the Ga(010)/ZnWO4(010) (wolframite type) interface was studied in ML-r²SCAN+rVV10 (remark: this method failed a lab check), where its work of separation equals 0.6 J/m².

the Sr(001)/K-terminated KMgF3(001) (cubic perovskite type) interface was studied in ML-r²SCAN+rVV10 (remark: this method failed a lab check), where its work of separation equals 0.3 J/m².

Within ML-r²SCAN+rVV10, the Sc(0001)/B-terminated NbB2(0001) (aluminium diboride type) interface (remark: this method failed a lab check) is found to have a work of separation of 5.6 J/m².

Cr(110) on BaF2(110) (fluorite structure) was studied in ML-r²SCAN+rVV10 (remark: this method failed a lab check), where its work of separation equals 0.6 J/m².

Within ML-r²SCAN+rVV10, the TiAl(101)/C-terminated MoC(0001) (tungsten carbide type) interface (remark: this method failed a lab check) is found to have a work of separation of 6.3 J/m².

Within ML-r²SCAN+rVV10, the V(110)/NiSi(111) (MnP type) interface (remark: this method failed a lab check) is found to have a work of separation of 4.5 J/m².

Within ML-r²SCAN+rVV10, the In(101)/BaO-terminated BaTiO3(001) (cubic perovskite type) interface (remark: this method failed a lab check) is found to have a work of separation of 0.6 J/m².

the Sn(100)/LiTaO3(10−10) (lithium niobate type) interface was studied in ML-r²SCAN+rVV10 (remark: this method failed a lab check), where its work of separation equals 0.4 J/m².

the Mo(110)/C(110) (diamond structure) interface was studied in ML-r²SCAN+rVV10 (remark: this method failed a lab check), where its work of separation equals 5.6 J/m².

the La(111)/NaTaO3(120) (orthorhombic perovskite type) interface was studied in ML-r²SCAN+rVV10 (remark: this method failed a lab check), where its work of separation equals 1.7 J/m².

the Pd(111)/B-terminated NbB2(0001) (aluminium diboride type) interface was studied in ML-r²SCAN+rVV10 (remark: this method failed a lab check), where its work of separation equals 4.0 J/m².

the CuPd(110)/CaTiO3(001) (orthorhombic perovskite type) interface was studied in ML-r²SCAN+rVV10 (remark: this method failed a lab check), where its work of separation equals 1.1 J/m².

Within ML-r²SCAN+rVV10, the Co(0001)/OsO2(110) (rutile type) interface (remark: this method failed a lab check) is found to have a work of separation of 2.6 J/m².

Within ML-r²SCAN+rVV10, the Bi(0001)/MoC(10−10) (tungsten carbide type) interface (remark: this method failed a lab check) is found to have a work of separation of 1.1 J/m².

Within ML-r²SCAN+rVV10, the Zr(0001)/Si3N4(10−10) (β-silicon nitride structure) interface (remark: this method failed a lab check) is found to have a work of separation of 3.9 J/m².

the Mo(110)/WO3(−101) (monoclinic tungsten trioxide type) interface was studied in ML-r²SCAN+rVV10 (remark: this method failed a lab check), where its work of separation equals 1.7 J/m².

Fe(110) on V2C(110) (ζ-Fe2N structure) was studied in ML-r²SCAN+rVV10 (remark: this method failed a lab check), where its work of separation equals 4.3 J/m².

Within ML-r²SCAN+rVV10, the Sr(111)/AlPO4(10−12) (berlinite type) interface (remark: this method failed a lab check) is found to have a work of separation of 1.1 J/m².

the Ag(001)/BaO(110) (rock salt type) interface was studied in ML-r²SCAN+rVV10 (remark: this method failed a lab check), where its work of separation equals 0.9 J/m².

the Al(111)/B-terminated NbB2(0001) (aluminium diboride type) interface was studied in ML-r²SCAN+rVV10 (remark: this method failed a lab check), where its work of separation equals 2.7 J/m².

the Na(110)/MoB2(10−14) (rhombohedral MoB2 type) interface was studied in ML-r²SCAN+rVV10 (remark: this method failed a lab check), where its work of separation equals 1.6 J/m².

the Al3Sc(111)/LaInO3(100) (orthorhombic perovskite type) interface was studied in ML-r²SCAN+rVV10 (remark: this method failed a lab check), where its work of separation equals 2.0 J/m².

Within ML-r²SCAN+rVV10, the Pt3Sn(111)/Nb2O5(100) (B-type pentoxide type) interface (remark: this method failed a lab check) is found to have a work of separation of 0.9 J/m².

the TiAl(101)/Ti-terminated Ti2SnC(0001) (211 MAX type) interface was studied in ML-r²SCAN+rVV10 (remark: this method failed a lab check), where its work of separation equals 4.1 J/m².